crystal & space group & functional & estimated onset–gap separation (E$_{onset}$ − E$_{gap}$) [eV] \\
\hline
Fe$_{3}$NiO$_{6}$ & No. 1 & ML-r2SCAN+U shifted to the HSE06 gap & 0.172 \\